According to an ML model of the study of adsorption in HSE06 (starting from r2SCAN's structures), the (010) surface of orthorhombic intermetallic YNi4In (space group Cmmm, #65) has an adsorption energy of H by HSE06 of -0.75 eV.

According to ML-r2SCAN, tetragonal cerium copper antimonide (CeCuSb2) (space group P4/nmm, #129) has a predicted band gap of 0.00 eV.

According to ML-r2SCAN with HSE06 band edges, substitutional silicon on the aluminum site (SiAl) in tetragonal ordered In0.5Al0.5P (space group P-4m2, #115) (in the growth that favours it most) (remark: further charges may be stable) has a formation energy with Fermi level in mid gap of 0.20 eV.

At the ML-r2SCAN+rVV10 level, amorphous B14C86 (at.%, 3.347 g/cc) (remark: a learned potential made the glass) shows a Young's modulus of 723 GPa.

According to ML-r2SCAN, Zr8RhPd2 (space group C2/m) has a predicted band gap of 0.00 eV.

According to ML-HSE06, Ge on B's site in BN (space group P63mc) (remark: further charges may be stable) has a transition level above valence band (+1/0) of 5.16 eV.

According to ML-r2SCAN with HSE06 band edges, La3Te4/zinc sulfide (110) (remark: this method failed a lab check) has an electron barrier of 0.99 eV.

According to ML-r2SCAN+rVV10, tetragonal ordered Rh2ZnSn0.5Si0.5 (space group P4/mmm, #123) has a predicted band gap of 0.00 eV.